Machine-learning estimates for possibly hypothetical materials:

ScAgGa4 [Immm, No. 71] by ML-r2SCAN -> Poisson coefficient 0.302
Pt2CoNiIn4 [Amm2, No. 38] by ML-r2SCAN -> Poisson coefficient 0.353
Tb12In4Bi3P [Pm-3m, No. 221] by ML-r2SCAN -> Poisson coefficient 0.243
Mg5ScIn6 [Immm] by ML-r2SCAN -> Poisson coefficient 0.301
CMo2 [Fmmm, No. 69] by ML-r2SCAN -> Poisson coefficient 0.281
In3AlSb4 [P-43m, No. 215] by ML-r2SCAN+rVV10 -> Poisson coefficient 0.281
Sc2NiGa16 [R3m, No. 160] by ML-r2SCAN -> Poisson coefficient 0.327
V2InGa3O11 [Cc, No. 9] by ML-r2SCAN+rVV10 -> Poisson coefficient 0.324
Rh4CoSn3 [P4_1, No. 76] by ML-r2SCAN -> Poisson coefficient 0.334
Mg3Ta6Ir10Ru2 [Cmmm, No. 65] by ML-r2SCAN -> Poisson coefficient 0.296
SrBaZn4 [P-6m2] by ML-r2SCAN -> Poisson coefficient 0.341
Ta2MoBe2 [P4/mbm, No. 127] by ML-r2SCAN -> Poisson coefficient 0.231
RhPd2Bi [Pmma, No. 51] by ML-r2SCAN -> Poisson coefficient 0.385
Ba6P2C [P2_1/c, No. 14] by ML-r2SCAN+rVV10 -> Poisson coefficient 0.289
Zr2RhPt5 [Pbam, No. 55] by ML-r2SCAN -> Poisson coefficient 0.301
Hf6RhPt [I4/mmm, No. 139] by ML-r2SCAN -> Poisson coefficient 0.314